Machine-learning estimates (not first-principles results)

We ran ML-r2SCAN on Ag2CaCr2O8 [Amm2] and found that its bulk modulus is 62 GPa. We ran ML-r2SCAN on Co3La2RhSi4 [P-4m2] and found that its bulk modulus is 121 GPa. When Mo3O16SbSn3V [Cmm2] is calculated with ML-r2SCAN, the bulk modulus is 216 GPa. When Hf3Lu2 [Cmcm] is calculated with ML-r2SCAN, the bulk modulus is 73 GPa. We ran ML-r²SCAN+rVV10 on TlBr2 [Pnna] and found that its bulk modulus is 15 GPa. We ran ML-r²SCAN+U on Co2Mg5O12Sc2 [C2] and found that its bulk modulus is 153 GPa. When LiNi3O4 [C2/m] is calculated with ML-r²SCAN+U, the bulk modulus is 172 GPa. When Mg15NiO16 [R-3m] is calculated with ML-r²SCAN+U, the bulk modulus is 169 GPa. When CdNTi2 [P-3m1] is calculated with ML-r2SCAN, the bulk modulus is 141 GPa. We ran ML-r²SCAN+rVV10 on La4N2Te3 [C2/m] and found that its bulk modulus is 45 GPa. We ran ML-r²SCAN+rVV10 on KBaTaTiSiO8 [P-1] and found that its bulk modulus is 73 GPa. When Ga4PdRu [I4/mcm] is calculated with ML-r2SCAN, the bulk modulus is 131 GPa. When Mg4Po3Te [Cmc21] is calculated with ML-r²SCAN+rVV10, the bulk modulus is 34 GPa. We ran ML-r2SCAN on Co2La8N [C2/m] and found that its bulk modulus is 29 GPa. When LaAl3Zn2GaRh2 [P2/m] is calculated with ML-r2SCAN, the bulk modulus is 110 GPa. We ran ML-r2SCAN on Bi15Co2La5Lu3Pd [P4/mmm] and found that its bulk modulus is 62 GPa. When Hf12P13 [P31m] is calculated with ML-r2SCAN, the bulk modulus is 135 GPa. We ran ML-r2SCAN on F4LuRb [Cmcm] and found that its bulk modulus is 31 GPa. We ran ML-r2SCAN on Mg3IrZn2 [P2/m] and found that its bulk modulus is 78 GPa. When CrPt3Sc4 [P-6m2] is calculated with ML-r2SCAN, the bulk modulus is 119 GPa. When AlCaGaS2Te2 [R-3m] is calculated with ML-r²SCAN+rVV10, the bulk modulus is 29 GPa. We ran ML-r²SCAN+rVV10 on AsMnSe [P4/nmm] and found that its bulk modulus is 58 GPa. We ran ML-r2SCAN on CuNi2Pd [P4/nmm] and found that its bulk modulus is 191 GPa. We ran ML-r2SCAN on Ga3Mg3Pd [C2/m] and found that its bulk modulus is 69 GPa. When B2BaO4 [Pmmn] is calculated with ML-r2SCAN, the bulk modulus is 75 GPa. We ran ML-r²SCAN+rVV10 on Ca5SnS6 [C2/m] and found that its bulk modulus is 64 GPa. When Ir5Nb4V [P4/mmm] is calculated with ML-r2SCAN, the bulk modulus is 276 GPa. We ran ML-PBEsol on Bi3CuSn2 [Imm2] and found that its bulk modulus is 47 GPa. When Bi4CuTe7 [P-3m1] is calculated with ML-r²SCAN+rVV10, the bulk modulus is 34 GPa. We ran ML-r²SCAN+U on AlCa2MnO6 [P21/c] and found that its bulk modulus is 182 GPa. We ran ML-r2SCAN on CoMgO6Pr2 [P31c] and found that its bulk modulus is 162 GPa. We ran ML-r2SCAN on CoLaP [F-43m] and found that its bulk modulus is 90 GPa.